# Surrogate-model predictions for materials that may not exist (not simulated directly)

ML-HSE06 hybrid DFT gives the (011) face of MgCd2O3 (Imm2) (from the bulk band edges) an ionization energy of 6.40 eV.
ML-r2SCAN+rVV10 gives a film of HgF2 (111) on CaMg2As2 (0001) (remark: this method failed a lab check) a work of separation of 2.06 J/m².
ML-r2SCAN+rVV10 with HSE06 band edges gives the ZnGa2O4 (110)/cubic C (110) interface a valence offset (film less substrate) of -1.68 eV.
ML-PBEsol + spin-orbit coupling predicts that CaYRu2 (P4/mmm) has a phonon-limited resistivity at 300 K of 11.5 μΩ cm.
ML-r2SCAN with HSE06's shift predicts that amorphous Zr31W26Al25Si18 oxynitride with 41% N (remark: a learned potential made the glass; this method failed a lab check) has a predicted Tauc gap of 3.38 eV.
ML-RPBE predicts that the (111) face of Cr3Pt4 (P4/mmm) has an adsorption energy of OH by RPBE of -0.79 eV.
ML-r2SCAN meta-GGA gives the (111) surface of Ta2C (Pbcn) a work function of 3.75 eV.
an ML model of a learned potential predicts that Al19.7Mg13.1Si8.2O59 glass has a density of 2.75 g/cm³.
ML-r2SCAN meta-GGA predicts that Co3La on amorphous HfO2 (remark: a learned potential made the glass; this method failed a lab check) has an effective work function of 3.39 eV.
ML-r2SCAN+rVV10 predicts that a film of AuI (001) on SrO (100) (remark: this method failed a lab check) has a work of separation of 0.30 J/m².
ML-HSE06 hybrid DFT gives Bi7IrSi6O24 (R3) a predicted band gap of 3.42 eV.
ML-r2SCAN+rVV10 gives the (10-1) face of SnGe2O6 (C2/c) an ionization energy of 8.19 eV.
ML-r2SCAN+rVV10 gives Al25.6La14.4O60 glass (remark: a learned potential made the glass) a density of 4.52 g/cm³.
ML-r2SCAN+rVV10 with HSE06 band edges predicts that Mg-terminated cubic perovskite-structured KMgF3 (001) with an Au (111) overlayer has an electron barrier of 5.48 eV.
ML-r2SCAN meta-GGA predicts that a-SiO2 covered by Fe3Mo (remark: a learned potential made the glass) has a unrelaxed work of separation of 1.66 J/m².
ML-r2SCAN+U predicts that La2ScNi3Au6S12 (Cm) has a bulk modulus of 66 GPa.
ML-r2SCAN+rVV10 with HSE06 band edges gives P-31c Ti6O(0001) on F-43m AlAs(111)A (remark: this method failed a lab check) an electron barrier of 0.72 eV.
ML-r2SCAN meta-GGA predicts that La3BiSb2Pt12 (P1) has a predicted band gap of 0.00 eV.
ML-r2SCAN meta-GGA gives Zr6HgBi (Fmmm) a shear modulus of 40.7 GPa.
ML-r2SCAN meta-GGA gives a neutral Pd vacancy in Zr2Pd3Zn (R-3m) (Pd-rich) a defect formation energy of 2.41 eV.
ML-r2SCAN meta-GGA gives TiSnTePdS4O4 (P-1) a hole mass of 2.02 m_e.
ML-r2SCAN+rVV10 gives a film of Ni3Sn4 (100) on CaAl4O7 (11-1) (remark: this method failed a lab check) a work of separation of 1.43 J/m².
ML-r2SCAN meta-GGA predicts that RbHg2TlS4 (I-42m) has an electronic permittivity by r2SCAN of 6.70.
ML-r2SCAN+U gives paired Hg-on-W and W-on-Hg antisites in mercuric tungstate (C2/c) (charge: 0) an energy to exchange two nearby atoms of 3.46 eV.